Surrogate-model predictions

Q: What does estimated r2SCAN+rVV10 give for rhombohedral MoS2(0001) deposited on TlInS2(0001)?
A: The W_sep is 0.25 J/m².

Task: estimate the estimated r2SCAN+rVV10 result for LiPd(10-10) deposited on BaMoO3(100).
Answer: W_sep 2.06 J/m²